## interface between ZrCr2 and AlN(10-10)
ML-r2SCAN with HSE06 band edges results
remark: this method failed a lab check
electron barrier: 2.54 eV

## OsSi2P4 in Cc
ML-r2SCAN meta-GGA results
static dielectric constant: 18.1